Values estimated by a neural network for real and hypothetical materials.

Task: estimate the ML-HSE06+SOC result for the AlAs/Al0.0625Ga0.9375As0.5Sb0.5 heterojunction, coherently strained to (001)-oriented AlAs0.375Sb0.625 (remark: this method failed a lab check).
Answer: Ec(Al0.0625Ga0.9375As0.5Sb0.5) - Ec(AlAs) -0.11 eV

Task: estimate the ML-HSE06+SOC result for Zn0.125Cd0.6875Mg0.1875S/Si0.875Ge0.09375Sn0.03125 on Ge(001) (remark: this method failed a lab check).
Answer: Ec(Si0.875Ge0.09375Sn0.03125) - Ec(Zn0.125Cd0.6875Mg0.1875S) -0.11 eV

Q: What does ML-HSE06+SOC give for the Ag/Si0.5625Ge0.4375 heterojunction, coherently strained to (110)-oriented Si (remark: this method failed a lab check)?
A: The Ec(Si0.5625Ge0.4375) - Ec(Ag) is 0.25 eV.

Q: What does ML-HSE06+SOC give for In0.5Ga0.5As/Hg0.5625Cd0.4375S on CdS0.625Se0.375(001) (remark: this method failed a lab check)?
A: The Ec(Hg0.5625Cd0.4375S) - Ec(In0.5Ga0.5As) is -0.39 eV.

Task: estimate the ML-HSE06+SOC result for Al0.75Ga0.25N/In0.25Al0.125Ga0.625N on Al0.1875Ga0.8125N(0001) (remark: this method failed a lab check).
Answer: Ec(In0.25Al0.125Ga0.625N) - Ec(Al0.75Ga0.25N) -1.43 eV

Q: What does ML-HSE06+SOC give for the In0.4375Ga0.5625As0.875P0.125/In0.5Ga0.5P0.75Sb0.25 heterojunction, coherently strained to (001)-oriented InP (remark: this method failed a lab check)?
A: The Ec(In0.5Ga0.5P0.75Sb0.25) - Ec(In0.4375Ga0.5625As0.875P0.125) is 0.38 eV.

Q: What does ML-HSE06+SOC give for the Cd0.0625Mg0.9375S/In0.3125Ga0.6875As0.625P0.375 heterojunction, coherently strained to (110)-oriented GaAs (remark: this method failed a lab check)?
A: The Ec(In0.3125Ga0.6875As0.625P0.375) - Ec(Cd0.0625Mg0.9375S) is -0.52 eV.

Task: estimate the ML-HSE06+SOC result for InSb/Al0.0625Ga0.9375As0.75Sb0.25 on InP(001) (remark: this method failed a lab check).
Answer: Ec(Al0.0625Ga0.9375As0.75Sb0.25) - Ec(InSb) -0.05 eV